Machine-learning estimates, not calculations

orthorhombic TlF(100) with a hexagonal BaAg$_5$(11$\bar{2}$1) overlayer
functional: surrogate r²SCAN+rVV10
remark: this method failed a lab check: work of separation
interfacial work of separation: 0.64 J/m2

P4/nmm InBi(001) on Pm-3m TlBr(100)
functional: surrogate r²SCAN+rVV10
remark: this method failed a lab check: work of separation
interfacial work of separation: 0.22 J/m2